Machine-learning estimates, not calculations

formula & symmetry & case & theory & result \\
\hline
alpha-quartz silicon dioxide & P3$_2$21 & Sr$_{Si}$-S$_{O}$ pair & ML-predicted HSE06 hybrid DFT & binding energy E$_b$ ((S$_{O}$-Sr$_{Si}$)$^{2+}$ formed from S$_{O}^{1+}$ + Sr$_{Si}^{1+}$, positive = bound) 5.12 eV \\
monoclinic gallia & - & As$_{O}$-As$_{Ga}$ pair & estimated HSE06 hybrid DFT & binding energy E$_b$ ((As$_{Ga}$-As$_{O}$)$^{3+}$ formed from As$_{Ga}^{2+}$ + As$_{O}^{1+}$, positive = bound) -0.1 eV \\